Estimated by a model fitted to DFT

Within estimated r2SCAN+rVV10, YP(100) (Fm-3m) covered by LaPt2(100) (Fd-3m) is found to have an interfacial work of separation of 1.78 J/m².
YZn(110) (Pm-3m) covered by Mo(110) (Im-3m) was studied in estimated r2SCAN+rVV10, where its interfacial work of separation equals 3.49 J/m².
SrZnO2(100) (Pnma) covered by SrNb2O6(101) (P2_1/c) was studied in estimated r2SCAN+rVV10, where its interfacial work of separation equals 0.91 J/m².
Within estimated r2SCAN+rVV10, In(001) (I4/mmm) covered by Ni2Si(101) (Pnma) is found to have an interfacial work of separation of 2.25 J/m².
Within estimated r2SCAN+rVV10, Bi2O2Se(101) (I4/mmm) covered by Zr3Te(101) (I-4) (remark: this method failed a lab check: work of separation) is found to have an interfacial work of separation of 2.11 J/m².
Within estimated r2SCAN+rVV10, Pnnm OsP2(101) on Pbca PdSe2(001) is found to have an interfacial work of separation of 1.26 J/m².
Ag(100) (Fm-3m) covered by Pd5B2(100) (C2/c) was studied in estimated r2SCAN+rVV10, where its interfacial work of separation equals 2.48 J/m².
Within estimated r2SCAN+rVV10, R-3c Ti2O3(0001) on Pnma BaI2(001) (remark: this method failed a lab check: work of separation) is found to have an interfacial work of separation of 0.89 J/m².
AgGaS2(101) (I-42d) covered by CuRhO2(10-14) (R-3m) was studied in estimated r2SCAN+rVV10, where its interfacial work of separation equals 1.1 J/m².
Within estimated r2SCAN+rVV10, Im-3m Mo(110) on P6/mmm LaGa2(10-12) is found to have an interfacial work of separation of 2.99 J/m².
Co2Si(001) (Pnma) covered by HfIr3(100) (Pm-3m) was studied in estimated r2SCAN+rVV10, where its interfacial work of separation equals 4.89 J/m².
Within estimated r2SCAN+rVV10, NdSF(001) (P4/nmm) covered by TiSi2(001) (Cmcm) (remark: this method failed a lab check: work of separation) is found to have an interfacial work of separation of 0.95 J/m².